At the ML-r2SCAN meta-GGA level, melt-quenched amorphous Al24.7Zr10.1Y6.9La4.1O15.2N39 (remark: a learned potential made the glass) shows a dielectric constant κ (static) of 18.

At the ML-r2SCAN meta-GGA level, melt-quenched amorphous antimony-selenium-sulfur (42 at.% Sb, 36 at.% Se and 22 at.% S) (remark: a learned potential made the glass) shows a dielectric constant κ (static) of 26.

According to ML-r2SCAN meta-GGA, melt-quenched amorphous Zn-Ga-W-In-O (cation ratio Zn:Ga:W:In = 36:27:23:14) (remark: a learned potential made the glass) has a dielectric constant κ (static) of 13.

At the ML-r2SCAN meta-GGA level, melt-quenched amorphous Li/W-doped SiO2 (20 cation % Li and 3 cation % W) (remark: a learned potential made the glass) shows a dielectric constant κ (static) of 4.8.

According to ML-r2SCAN meta-GGA, amorphous Si91Zn9 oxynitride with 30% N (remark: a learned potential made the glass) has a dielectric constant κ (static) of 5.7.

At the ML-r2SCAN meta-GGA level, melt-quenched amorphous Si-P-La-Zr-O (cation ratio Si:P:La:Zr = 54:18:16:12) (remark: a learned potential made the glass) shows a dielectric constant κ (static) of 8.

According to ML-r2SCAN meta-GGA, melt-quenched amorphous P21.1Al12.4O56.5N10 (remark: a learned potential made the glass) has a dielectric constant κ (static) of 5.4.

According to ML-r2SCAN meta-GGA, melt-quenched amorphous tin-germanium-silicon-arsenic (16 at.% Sn, 17 at.% Ge, 36 at.% Si and 31 at.% As) (remark: a learned potential made the glass) has a dielectric constant κ (static) of 22.